Rough figures, taken from calculations and perturbed at random

At the approximate HSE06 level, a C_Si substitution paired with Pt replacing a Si atom in silicon shows an energy gain upon C_Si(0) + Pt_Si(-1) → C_Si–Pt_Si(-1) of 0.75 eV.
At the approximate HSE06 level, a phosphorus atom occupying a carbon site beside beryllium substituting for silicon in 4H-SiC (P63mc) shows a stabilization energy of the pair in Be_Si(-1) + P_C(+1) → Be_Si–P_C(0) of 1.61 eV.
According to approximate HSE06, the Lu_Hf-W_Hf pair in baddeleyite-type HfO2 has an energy gain upon Lu_Hf(-1) + W_Hf(-1) → Lu_Hf–W_Hf(-2) of -0.32 eV.
According to approximate HSE06, the Cd_Ga-Li_i complex in wurtzite GaN has a binding energy with pair and constituents neutral of 3.29 eV.